# Estimates from a network trained on simulations for materials that may not exist (not first-principles results)

* Zn$_2$NbSbO$_6$ (Cmcm): ML-r2SCAN+U and HSE06 reflectivity below the band gap 0.118
* K$_2$ZnSnBr$_6$ (R3): ML-r2SCAN and r2SCAN+rVV10 reflectivity below the band gap 0.103
* Sc$_2$Pb$_2$O$_7$ (C2/m): ML-r²SCAN reflectivity below the band gap 0.138
* SrCu$_2$Se$_2$ (I4/mmm): ML-r²SCAN reflectivity below the band gap 0.250
* germanium dibromide (P6$_3$mc): ML-r2SCAN and r2SCAN+rVV10 reflectivity below the band gap 0.164
* BPH (P6$_3$mc): ML-HSE06 reflectivity below the band gap 0.161
* Li$_2$NiAsO$_6$ (C2/c): ML-r2SCAN+U and HSE06 reflectivity below the band gap 0.117
* Cs$_4$Te$_3$ (P2$_1$/m): ML-HSE06 reflectivity below the band gap 0.115